These calculated values have been blurred a little, so none is exact

approximate r2SCAN gives mobile interstitial Pd [0] in BN (F-43m) (zinc-blende) a rate-limiting migration barrier (in all three dimensions) of 2.87 eV.